Surrogate-model predictions

1. ScPd3(111)/PtAl(110) interface: ML-r2SCAN+rVV10 work of interfacial separation 3.3 J/m^2
2. NaF(110) (rock salt type) covered by Ce(111): ML-r2SCAN+rVV10 (remark: this method failed a lab check: a work of adhesion's change between two substrates) work of separation (WoS) 0.88 J/m^2
3. Ni2B(211)/Sr3SiO(010) interface: ML-r2SCAN+rVV10 (remark: this method failed a lab check: work of separation) work of interfacial separation 1.78 J/m^2
4. cubic NbN(100)/Ta2Se3(10-1) interface: ML-r2SCAN+rVV10 work of interfacial separation 1.12 J/m^2
5. Mg(0001)/PbS(111) interface: ML-r2SCAN+rVV10 (remark: this method failed a lab check: work of separation) work of interfacial separation 0.36 J/m^2
6. F-43m ZnS(111)B on R-3m Sb2Te3(0001): ML-r2SCAN+rVV10 work of interfacial separation 0.38 J/m^2
7. InTaO4(−111) (wolframite type) covered by Mo(110): ML-r2SCAN+rVV10 (remark: this method failed a lab check: a work of adhesion's change between two substrates) work of separation (WoS) 2.04 J/m^2
8. Ag3Sn(001)/KAlF4(102) interface: ML-r2SCAN+rVV10 (remark: this method failed a lab check: work of separation) work of interfacial separation 0.26 J/m^2
9. Pm-3m TbZn(110) on I4/mmm NbPd3(101): ML-r2SCAN+rVV10 work of interfacial separation 3.47 J/m^2
10. ZrGe2(010)/PbI2(0001) [4H polytype] interface: ML-r2SCAN+rVV10 (remark: this method failed a lab check: work of separation) work of interfacial separation 0.69 J/m^2
11. SrHg(110)/Zn(0001) interface: ML-r2SCAN+rVV10 work of interfacial separation 1.41 J/m^2
12. Mo-terminated SrMoO3(001) (cubic perovskite type) covered by Ni(111): ML-r2SCAN+rVV10 (remark: this method has passed no lab check, and failed one on pairs that react) work of separation (WoS) 2.48 J/m^2
13. Ta2Te3(20-1)/Ge(111) interface: ML-r2SCAN+rVV10 (remark: this method failed a lab check: work of separation) work of interfacial separation 0.65 J/m^2
14. NbB2(10-11)/Fe3C(110) interface: ML-r2SCAN+rVV10 work of interfacial separation 3.73 J/m^2
15. HfGeO4(112) (scheelite type) covered by Ag(001): ML-r2SCAN+rVV10 (remark: this method failed a lab check: a work of adhesion's change between two substrates) work of separation (WoS) 1.19 J/m^2
16. YGe(111)/Li2O(111) interface: ML-r2SCAN+rVV10 (remark: this method failed a lab check: work of separation) work of interfacial separation 0.72 J/m^2
17. C2 Ni5Ge3(110) on Pm-3m HfRu(100): ML-r2SCAN+rVV10 work of interfacial separation 4.45 J/m^2
18. Cu(111)/Ti5Te4(110) interface: ML-r2SCAN+rVV10 work of interfacial separation 1.48 J/m^2
19. HoRh(100)/Ta2Se(001) interface: ML-r2SCAN+rVV10 work of interfacial separation 1.94 J/m^2
20. I4/mmm Y2BiO2(103) on P63/mmc Ti(0001): ML-r2SCAN+rVV10 work of interfacial separation 2.62 J/m^2
21. ThSe(100)/BaB2Se6(001) interface: ML-r2SCAN+rVV10 (remark: this method failed a lab check: work of separation) work of interfacial separation 0.57 J/m^2
22. KCl(001) (rock salt type) covered by Y(0001): ML-r2SCAN+rVV10 (remark: this method failed a lab check: a work of adhesion's change between two substrates) work of separation (WoS) 0.45 J/m^2
23. Ta(110)/cubic C(111) interface: ML-r2SCAN+rVV10 (remark: this method failed a lab check: work of separation) work of interfacial separation 6.13 J/m^2
24. Pnma MoGe2(100) on Pm-3m YbPd(111): ML-r2SCAN+rVV10 work of interfacial separation 2.67 J/m^2